Surrogate-model predictions for known or invented materials

Formula; Space group; Functional; C_abs/V of a small sphere in water (400–700 nm) [μm²/μm³]
Pd2Ni2Ga; #136; ML-r2SCAN; 17.9
Fe3CuGa2; #164; ML-r2SCAN; 18.5
Sc2MgAu3; #194; ML-r2SCAN; 24.7
Sr2CaMg9; R-3m; ML-r2SCAN; 22.0
Ir5In2BiB2; P4/mbm; ML-r2SCAN; 13.3
Ir5Si; #189; ML-r2SCAN; 10.0
Ca2IrPd; #8; ML-r2SCAN; 17.6
Cr2MgNbC; #123; ML-r2SCAN; 12.8